{"compound": "CaCdS2(01-12)", "space_group": "P3m1, no. 156", "method": "ML-r2SCAN+D4", "valence band maximum below the vacuum level [eV]": 5.55}
{"compound": "SrLa2O4(311)", "space_group": "Fd-3m, no. 227", "method": "ML-r2SCAN+rVV10", "valence band maximum below the vacuum level [eV]": 3.64}